Approximate values from a learned model for possibly hypothetical materials (not first-principles results):

[ML-r2SCAN+rVV10] Au2K6Se(001) (Immm): surface energy = 0.21 J/m2
[ML-r²SCAN] BaCu2B2O6(001) (I-42m): surface energy = 0.54 J/m2
[ML-r²SCAN] Sc7Al4 (P-6m2), (0001) surface: surface energy = 1.36 J/m2
[ML-r2SCAN+rVV10] Cu3ZrS4 (P-43m), (211) surface: surface energy = 0.63 J/m2
[ML-r²SCAN] Rb6V4FeBiO16 (P21/m), (100) surface: surface energy = 0.35 J/m2
[ML-r²SCAN] Mg2La2GeAs(20-23) (P6_3mc): surface energy = 0.89 J/m2
[ML-r²SCAN] orthorhombic beta-lithium aluminum oxide(100): surface energy = 1.63 J/m2
[ML-r²SCAN] Fe7Sc3B2(10-10) (P6_3/mmc): surface energy = 2.26 J/m2